Estimated by a model fitted to DFT

Zr on Si's site next to interstitial H in β-Si3N4 [P63/m] was studied in ML-HSE06, where its binding energy of the complex (> 0 is attractive) for Zr_Si′ + H_i′ → (Zr_Si-H_i)′′ equals 0.25 eV. Within ML-estimated HSE06, La on Zr's site next to interstitial Zr in monoclinic ZrO2 [P21/c] is found to have a binding energy of the complex (> 0 is attractive) for Fermi level at the host's own trapped hole's level of 0.42 eV. Within ML-estimated HSE06, Al on Si's site next to interstitial H in alpha-quartz SiO2 [P3221] is found to have a binding energy of the complex (> 0 is attractive) for neutral pair from neutral constituents of 5.93 eV. An Y substitutional on Ge adjacent to interstitial Cl in rutile GeO2 was studied in ML-predicted HSE06, where its binding energy of the complex (> 0 is attractive) for neutral pair from neutral constituents equals 4.09 eV. The Ga self-interstitial adjacent to the O self-interstitial in beta-Ga2O3 [C2/m, No. 12] was studied in ML-HSE06 (remark: shallow levels aren't counted), where its (3+/+) transition level above the valence band equals 1.72 eV. Within ML-predicted r2SCAN, Mo hopping between interstitial positions in ZnS [F-43m, No. 216] (zinc-blende, q=0) is found to have a migration barrier of 1.04 eV. Within estimated r2SCAN, N hopping between interstitial positions in SnO2 [P4_2/mnm, No. 136] (rutile, q=+2) is found to have a migration barrier of 1.07 eV. Within ML-HSE06, a Mo substitutional on In adjacent to a S substitutional on As in CuAu-I ordered InGaAs2 [P-4m2, No. 115] (alloy in an ordered configuration) (remark: shallow levels aren't counted) is found to have a (+/0) donor level above the valence band of 0.62 eV. A Mg substitutional adjacent to interstitial vanadium in cubic diamond (C) was studied in ML-estimated HSE06 (remark: shallow levels aren't counted), where its (2+/+) double donor level above the valence band equals 0.96 eV. A Ta substitutional on Ga adjacent to a Zr substitutional on Ga in ZB GaAs was studied in surrogate HSE06, where its binding energy of the complex (> 0 is attractive) for Ta_Ga^{•} + Zr_Ga^{•} → (Ta_Ga-Zr_Ga)^{••} equals -0.18 eV. A Mg substitutional on Si adjacent to interstitial F in 4H-SiC was studied in ML-predicted HSE06, where its binding energy of the complex (> 0 is attractive) for Mg_Si′′ + F_i′ → (Mg_Si-F_i)′′′ equals -0.52 eV. C hopping between interstitial positions in Al2O3 [C2/m, No. 12] (θ-phase, q=+2) was studied in ML-predicted r2SCAN, where its migration barrier equals 1.37 eV.